Machine-learning estimates, not calculations

| Formula | Method | Remark | Result |
|---|---|---|---|
| Zr(0001)/Ti-terminated Ti5Si3(0001) | estimated r²SCAN+rVV10 | this method has passed no lab check, and failed one on pairs that react | ideal work of separation (W_sep) 3.3 J/m² |
| ScNi2(110) [Fd-3m]/In(110) [I4/mmm] interface | estimated r²SCAN+rVV10 | - | separation work 2.8 J/m² |
| Cu3Au(111) [Pm-3m]/Mg3Sb2(0001) [P-3m1] interface | estimated r²SCAN+rVV10 | this method failed a lab check: work of separation | separation work 1.5 J/m² |
| BaTiO3(100) [P4mm]/CaGa2As2(10-14) [R-3m] interface | estimated r²SCAN+rVV10 | - | separation work 1.1 J/m² |
| PrB6(111) [Pm-3m]/CdBr2(0001) [P63mc] [4H polytype] interface | estimated r²SCAN+rVV10 | this method failed a lab check: work of separation | separation work 0.3 J/m² |
| BaZrO3(110) [Pm-3m]/Si2CN4(100) [Aea2] interface | estimated r²SCAN+rVV10 | - | separation work 1.7 J/m² |
| CuZn(110)/B-terminated ReB2(0001) | estimated r²SCAN+rVV10 | this method has passed no lab check, and failed one on pairs that react | ideal work of separation (W_sep) 2.2 J/m² |
| PbBr2(001) [Pnma]/TiO2(101) [P42/mnm] interface | estimated r²SCAN+rVV10 | - | separation work 0.4 J/m² |
| R-3m RbErO2(10-14) on C2/c Ba2ZnO3(001) | estimated r²SCAN+rVV10 | - | separation work 0.8 J/m² |
| SrMg2Bi2(10-11) [P-3m1]/Ag2SiS3(001) [P21/c] interface | estimated r²SCAN+rVV10 | - | separation work 0.6 J/m² |
| Os(0001)/Li2CO3(001) | estimated r²SCAN+rVV10 | this method failed a lab check: a work of adhesion's change between two substrates | ideal work of separation (W_sep) 0.5 J/m² |
| Fm-3m Mg2Sn(110) on F-43m BAs(110) | estimated r²SCAN+rVV10 | - | separation work 1.2 J/m² |